Compound	Space group	Method	Smallest intraband plasma frequency [eV]
CaBe2Ge2-type GdIr<sub>2</sub>Si<sub>2</sub>	-	ML-r2SCAN	2.18
RuPt<sub>3</sub>Zn<sub>2</sub>	P4/mmm, No. 123	ML-r2SCAN	4.48
KLa<sub>2</sub>In<sub>3</sub>Cu<sub>3</sub>Si<sub>6</sub>	P4mm, No. 99	ML-r2SCAN	1.34
Y<sub>5</sub>ZrZn<sub>6</sub>	P-3m1, No. 164	ML-r2SCAN	2.76
WCr5Ru6	P2/m	ML-r2SCAN	2.56
PtPd<sub>4</sub>Cu<sub>5</sub>	P-1, No. 2	ML-r2SCAN	4.30
BaRh<sub>4</sub>Bi<sub>2</sub>	C222, No. 21	ML-r2SCAN	2.16
AmBi<sub>2</sub>RuSe<sub>8</sub>	Cmmm, No. 65	ML-r2SCAN	1.03
Ti<sub>3</sub>Ni<sub>2</sub>Cu	P4/mmm, No. 123	ML-r2SCAN	3.04
Sn<sub>4</sub>CrP<sub>2</sub>	Cmcm, No. 63	ML-r2SCAN	1.40
La3Ag8Ir3	C2/m	ML-r2SCAN	2.38
Y4CoIn	C2/c	ML-r2SCAN	1.38
Sr<sub>4</sub>Ni<sub>2</sub>Sn<sub>8</sub>Pd<sub>3</sub>Pt<sub>3</sub>	P-4m2, No. 115	ML-r2SCAN	2.60
Si<sub>8</sub>As<sub>3</sub>Rh<sub>2</sub>Se<sub>4</sub>	Cmme, No. 67	ML-r2SCAN+rVV10	0.79
Ti4VRh3	I4/mmm	ML-r2SCAN	2.52
CoCu<sub>2</sub>TeS<sub>8</sub>	Cmmm, No. 65	ML-r2SCAN+U	1.38
Mg<sub>3</sub>Bi<sub>2</sub>In<sub>3</sub>	P-62m, No. 189	ML-r2SCAN	5.18
Sr2Au6AlSi	R-3m	ML-r2SCAN	3.71
NaSr<sub>2</sub>Ca<sub>4</sub>Ni<sub>4</sub>	Cmc2<sub>1</sub>, No. 36	ML-r2SCAN+rVV10	1.65
Mo<sub>4</sub>RhIr<sub>3</sub>	Pmmm, No. 47	ML-r2SCAN	6.80
HfZr<sub>5</sub>Ru<sub>6</sub>	I4<sub>1</sub>/amd, No. 141	ML-r2SCAN	4.21
Mg<sub>2</sub>Zn<sub>6</sub>Sn	C2/m, No. 12	ML-r2SCAN	5.64
BaNb<sub>2</sub>LaAu	P4/mmm, No. 123	ML-r2SCAN	2.44
Nd<sub>2</sub>Ga<sub>15</sub>SiGe	R-3m, No. 166	ML-r2SCAN	3.55